Machine-learning estimates, not calculations

Crystal & Theory & Remark & W$_{sep}$ [J/m^2] \\
\hline
Cmcm NbB (111)/Pa$\bar{3}$ PdSb$_2$ (111) interface & ML-estimated r2SCAN+rVV10 & - & 2.95 \\
P6/mmm CoSn (0001)/Fd$\bar{3}$m HfW$_2$ (111) interface & ML-estimated r2SCAN+rVV10 & - & 5.36 \\
Pm$\bar{3}$m ZrIr$_3$ (100)/I4/mcm Cr$_5$B$_3$ (101) interface & ML-estimated r2SCAN+rVV10 & - & 6.03 \\
TiN (001)/SrSnO$_3$ (001) (orthorhombic perovskite structure) stack & ML-estimated r2SCAN+rVV10 & this method failed a lab check: a work of adhesion's change between two substrates & 2.12 \\
R$\bar{3}$m CdCl$_2$ (0001)/P6$_3$/mmc InSe (0001) interface & ML-estimated r2SCAN+rVV10 & - & 0.23 \\
Imma Zn2SnO4(101) [spinel (111)] on P-3m1 Ge2Sb2Te5(0001) & ML-estimated r2SCAN+rVV10 & - & 0.45 \\
Fd$\bar{3}$m Bi$_2$Ru$_2$O$_7$ (111)/Fd$\bar{3}$m LiGa (111) interface & ML-estimated r2SCAN+rVV10 & - & 2.24 \\
Pm$\bar{3}$m ScRh$_3$ (100)/I$\bar{4}$ Cu$_2$ZnGeTe$_4$ (001) interface & ML-estimated r2SCAN+rVV10 & this method failed a lab check: work of separation & 3.03 \\
Pm$\bar{3}$m BaSnO$_3$ (110)/F$\bar{4}$3m GaAs (110) interface & ML-estimated r2SCAN+rVV10 & - & 1.44 \\
Fm$\bar{3}$m Au (111)/Fm$\bar{3}$m HfO$_2$ (110) interface & ML-estimated r2SCAN+rVV10 & this method failed a lab check: work of separation & 0.95 \\
P4/nmm LaCuOS (001)/Fm$\bar{3}$m HgF$_2$ (110) interface & ML-estimated r2SCAN+rVV10 & - & 1.07 \\
Ni(001) on LaAlO3(11−20) (rhombohedral perovskite structure) & ML-estimated r2SCAN+rVV10 & this method failed a lab check: a work of adhesion's change between two substrates & 1.61 \\
Fd$\bar{3}$m ScNi$_2$ (111)/I4/mmm Ba$_2$SnO$_4$ (001) interface & ML-estimated r2SCAN+rVV10 & this method failed a lab check: work of separation & 1.79 \\
Pm$\bar{3}$m Ca$_3$BiN (100)/F$\bar{4}$3m VFeSb (110) interface & ML-estimated r2SCAN+rVV10 & - & 1.61 \\
P6$_3$/mmc AlTi$_4$N$_3$ (0001)/F$\bar{4}$3m AlSb (100) interface & ML-estimated r2SCAN+rVV10 & this method failed a lab check: work of separation & 2.89 \\
Fm$\bar{3}$m Yb (100)/I$\bar{4}$2d CaGeN$_2$ (001) interface & ML-estimated r2SCAN+rVV10 & this method failed a lab check: work of separation & 2.33 \\